formula, symmetry, method, elastic stiffness C13 [GPa]
Mg7NbAl4Ag2, R3m, ML-DFT-r2SCAN, 33
RhZn3Al, Cmcm, ML-DFT-r2SCAN, 89
Ge2Ni2Yb, I4/mmm, ML-DFT-r2SCAN, 91
C10H10Bi6, P-1, ML-r2SCAN+rVV10, 13